Q: What does an ML model of a dielectric-dependent hybrid with spin–orbit coupling give for Sr0.5Pb0.5Hf0.5Ge0.5O3/KTaO3 on NaTa0.75Nb0.25O3(001) (remark: this method failed a lab check)?
A: The electron barrier from the first layer into the second is -1.39 eV.

Q: What does an ML model of a dielectric-dependent hybrid with spin–orbit coupling give for the junction between β-Al0.5In0.25Ga1.25O3 and β-(Al0.375Ga0.625)2O3 grown on β-AlGaO3(−201) (remark: this method failed a lab check)?
A: The electron barrier from the first layer into the second is 0.39 eV.

Q: What does an ML model of a dielectric-dependent hybrid with spin–orbit coupling give for β-Al1.25Ga0.75O3/β-Al0.75Ga1.25O3 on β-LuGaO3(001) (remark: this method failed a lab check)?
A: The electron barrier from the first layer into the second is -0.49 eV.

Task: estimate the ML model of a dielectric-dependent hybrid with spin–orbit coupling result for the junction between KTaO3 and Ba0.5Sr0.5TiO3 grown on Ca0.5Pb0.5SnO3(001) (remark: this method failed a lab check).
Answer: electron barrier from the first layer into the second -0.14 eV